Machine-learning estimates, not calculations

At the ML-predicted HSE06 level, As on the Hf site paired with a Li interstitial in baddeleyite-type HfO2 shows a binding energy (positive if they attract) (As_Hf(-1) + Li_i(+1) → As_Hf–Li_i(0)) of 0.71 eV.